Estimates, from a fitted model

ML-estimated band gap [electron volts]
Ge2Li2N6Sr2Zn2 2.75
ZnSnCu1.9Ag0.1Se4 1.00
BaCu2Ge0.32Mn0.68Se4 (space group P3_1) 1.53
Cu1.95Cd0.99Zn0.01Ge0.37Si0.64Se4 1.62
Al0.45Cd0.76Sb0.24Te0.55 1.58
Ga2SiTe3 1.10
MgAlInSe4 (space group I-4) 2.85
Cu1.222Ga4.9276In0.2594Se7.591 1.78